Approximate values from a learned model for possibly hypothetical materials (not calculations).

Crystal  Symmetry  Functional  Remark  Result
C10H16N6NiO6  P21/c, monoclinic  ML-r2SCAN+rVV10  -  mean electron effective mass 9.9 m_e
GaN covered by a-B0.8Mg0.2O1.4  -  ML-r2SCAN with hybrid band edges  a learned potential made the glass; this method failed a lab check  electron barrier 4.16 eV
Zn3Ca4Ba2F18  P-1, triclinic  ML-r²SCAN  -  predicted band gap 6.01 eV
Dy2SrTe4  Pnma, orthorhombic  ML-r2SCAN and r2SCAN+rVV10  -  static dielectric constant 16.0